ML-r²SCAN+U and HSE06 gives orthorhombic calcium aluminum chromium oxide (CaAlCrO4) [Imma] a static dielectric constant κ of 10.